# Values estimated by a neural network for possibly hypothetical materials

crystal & symmetry & theory & result \\
\hline
Al3 Ge3 Ir1 Zn2 & I-42m, tetragonal & ML-r²SCAN+rVV10 & net spin moment 0.000 μB per atom \\
Ca2 Ni2 W1 & C2/c, monoclinic & ML-r2SCAN meta-GGA & T_Debye 283 K \\
Ag3 Al1 Te4 Zr1 & P-43m, cubic & ML-r²SCAN+rVV10 shifted to the HSE06 gap & long-wavelength limit of the optical refractive index n_∞ 2.88 \\
BaCoGe2O6 & C2/c & ML-r²SCAN+U & elastic constant C44 50.7 GPa \\
C15H17Br2NO2 & P-1, triclinic & ML-r²SCAN with spin–orbit coupling & SOC-induced conduction-band spin splitting 0.0 meV \\
In1 Mg1 P1 & Pnma, orthorhombic & ML-r2SCAN meta-GGA & imaginary part of the interband dielectric function at 2 eV 15.1 \\
Mg1 O6 Sr2 Te1 & C2/m, monoclinic & ML-r²SCAN shifted to the HSE06 gap & photon energy at which the direct absorption coefficient reaches 1 μm⁻¹ 5.26 eV \\
SrPb2Cl6 & Pnnm & ML-r2SCAN meta-GGA & net spin moment 0.000 μB per atom \\
Fe2 Mn1 N1 Si2 Zr1 & R-3m, rhombohedral & ML-r2SCAN meta-GGA & fractional change in magnetic moment per fractional change in volume 1.74 \\
Au1 Ca8 Ga12 Mg3 Si16 & I-4m2, tetragonal & ML-r2SCAN meta-GGA & absorption cross section per particle volume (C_abs/V) for a small sphere immersed in water, 700 to 1350 nm 4.60 μm²/μm³ \\
Bi6 O5 & C2/m, monoclinic & ML-r²SCAN+rVV10 & density of states at the Fermi energy 0.122 per eV per atom \\
Ba1 O6 V2 & P-31m, trigonal & ML-HSE06 hybrid DFT & RI 2.24 \\